Task: estimate the ML-HSE result for an Al-for-Hf substitution (Al$_{\mathrm{Hf}}$) in tetragonal Tb$_{2}$Hf$_{2}$O$_{5}$Se$_{2}$ (I4/mmm, tetragonal) (remark: further charges may be stable; 4f levels left out).
Answer: ε(0/−) − E$_{v}$ 0.05 eV

Q: What does ML-DD-RSH-CAM give for a Nb-for-Zr substitution (Nb$_{\mathrm{Zr}}$) in tetragonal Zr$_{3}$GeO$_{8}$ (I-42m, tetragonal) (remark: further charges may be stable)?
A: The ε(0/−) − E$_{v}$ is 5.12 eV.

Task: estimate the ML-r2SCAN with HSE06 band edges result for H in an interstitial position (H$_{\mathrm{i}}$) in orthorhombic magnesium selenate (Pnma, orthorhombic) (remark: further charges may be stable).
Answer: ε(0/−) − E$_{v}$ 3.46 eV

Task: estimate the ML-HSE result for a C-for-O substitution (C$_{\mathrm{O}}$) in O-form diphosphorus pentoxide (remark: further charges may be stable).
Answer: ε(0/−) − E$_{v}$ 4.51 eV

Task: estimate the ML-HSE result for a Si-for-S substitution (Si$_{\mathrm{S}}$) in tetragonal KBiO(SO$_{4}$) (I-4, tetragonal) (remark: further charges may be stable).
Answer: ε(0/−) − E$_{v}$ 0.73 eV

Q: What does ML-r2SCAN with HSE06 band edges give for interstitial P (P$_{\mathrm{i}}$) in monoclinic calcium aluminum phosphide (Ca$_{3}$Al$_{2}$P$_{4}$) (C2/c, monoclinic) (remark: further charges may be stable)?
A: The ε(0/−) − E$_{v}$ is 0.78 eV.

Q: What does ML-HSE give for an As-for-Se substitution (As$_{\mathrm{Se}}$) in monoclinic TeSe$_{5}$ (C2, monoclinic) (remark: further charges may be stable)?
A: The ε(0/−) − E$_{v}$ is 0.40 eV.

Q: What does ML-r2SCAN with HSE06 band edges give for a Ga-for-Zn substitution (Ga$_{\mathrm{Zn}}$) in orthorhombic Zn$_{2}$SnSiN$_{4}$ (Pmn2$_{1}$, orthorhombic) (remark: further charges may be stable)?
A: The ε(0/−) − E$_{v}$ is 2.84 eV.

Task: estimate the ML-HSE result for a N-for-O substitution (N$_{\mathrm{O}}$) in triclinic aluminum oxide (Al$_{32}$O$_{47}$) (P1, triclinic) (remark: further charges may be stable).
Answer: ε(0/−) − E$_{v}$ 1.08 eV

Q: What does ML-HSE give for a N-for-O substitution (N$_{\mathrm{O}}$) in monoclinic dilithium molybdate (C2/m, monoclinic) (remark: further charges may be stable)?
A: The ε(0/−) − E$_{v}$ is 2.24 eV.

Q: What does ML-HSE give for a S vacancy (V$_{\mathrm{S}}$) in monoclinic copper beryllium gallium sulfide (CuBeGaS$_{3}$) (Cm, monoclinic) (remark: further charges may be stable)?
A: The ε(0/−) − E$_{v}$ is 1.84 eV.

Q: What does ML-HSE give for Na on Ca's site in Ca2TiSnSi2O10 (P-1) (remark: further charges may be stable)?
A: The ε(0/−) − E$_{v}$ is 1.06 eV.